Properties predicted by machine learning for real and hypothetical materials.

Within ML-HSE, YTaF8 [P21/m] is found to have an electronic permittivity of 2.33.